Values estimated by a neural network for possibly hypothetical materials (not first-principles results):

ML-r2SCAN gives AgNi7Pt24 in No. 221 a modulus of the electron spin polarization P(EF) of 17.4 %.
ML-r2SCAN predicts that Mn2Co2NiRhGe2 in No. 160 has a modulus of the electron spin polarization P(EF) of 76.0 %.